Approximate values: calculated results with some random noise added.

Estimated (+/2+) thermodynamic transition level above the valence band edge for a missing aluminum atom in α-aluminium oxide (R3̄c) (remark: v_Al(+2) can rearrange into a lower defect; the host may rearrange around v_Al(+2); the host may rearrange around v_Al(+1); v_Al can rearrange into a lower defect) (approximate hybrid DFT (HSE06)): about 0.64 eV.
Modelling Te on As's site next to a vacancy of Ga in CuAu-I ordered InGaAs2 (P-4m2, an ordered alloy) with approximate DFT (r2SCAN), one finds that the (2-/-) thermodynamic transition level above the valence band edge is 0.33 eV.
Within the approximate DFT (r2SCAN) approximation, the energy change on moving from the main interface site to an interstitial site in the interior of Si₀.₅Ge₀.₅ for Br in an interfacial interstitial site of the Si₀.₅Ge₀.₅/Ge(001) heterostructure (1.55·10¹⁴ at./cm²) (remark: the alloy is an ordered stand-in) takes the value 0.09 eV.
Estimated electron SBH shift for Sb-doped a-Ti₀.₅₀Si₀.₅₀/Si contact sample 17 (dopant on Si site 3, layer 2, coordination: 1 Ti + 4 Si) (approximate HSE06 + SOC): -0.18 eV.
If you need the migration barrier in the (0 0 1) plane for Tiᵢ diffusion in bulk 2H-tungsten disulphide (P6₃/mmc, +2 charge state, unpaired electrons: 2) (remark: r2SCAN's barrier changed by -0.15 eV from the smaller supercell to the larger, so it may not be converged in the cell's size), approximate DFT (r2SCAN) gives 0.8 eV.
We report the approximate DFT (r2SCAN) (2-/-) thermodynamic transition level above the valence band edge for the tungsten-hydrogen pair (W_Hf–Hᵢ) in m-hafnium dioxide (remark: some electrons of W_Hf–H_i(-2) may be the host's own) as about 4.81 eV.
Turning to the aluminum-gallium pair (Al_Hf–Ga_Hf) in ordered Hf₀.₅Zr₀.₅O₂ (Pc, chemically ordered alloy), the approximate PBE0 binding energy Eb (positive means attraction) for Al_Hf⁻ + Ga_Hf⁻ -> (Al_Hf-Ga_Hf)²⁻ amounts to about 0.12 eV.
Approximate HSE06 + SOC puts the segregation energy relative to the bulk for Al for Si in plane 4 (site 4, with 4 Si as neighbours) at a contact of amorphous Ti0.33Si0.67 on Si, sample 2 at about -0.4 eV.
Based on approximate hybrid DFT (HSE06), the interfacial segregation energy relative to bulk Al₀.₂₅Ga₀.₇₅As for Se in place of As at the interface of Al0.25Ga0.75As on GaAs(001) (1.56×10¹⁴ per cm²) is estimated at about 0.03 eV.
Within the approximate hybrid DFT (HSE06) approximation, the binding energy Eb (positive means attraction) for v_Hf⁻ + v_O²⁺ -> (v_Hf-v_O)⁺ for a vacancy of Hf next to a vacancy of O in HfO2 (Pca21) (remark: the host may rearrange around v_Hf–v_O(+1); the host may rearrange around v_Hf(-1); v_Hf can rearrange into a lower defect) takes the value 1.64 eV.
